Machine-learning estimates, not calculations

HfO2 [Pca21], S_O-Co_i pair
functional: ML-predicted HSE06
binding energy of the pair in charge state +5: -0.42 eV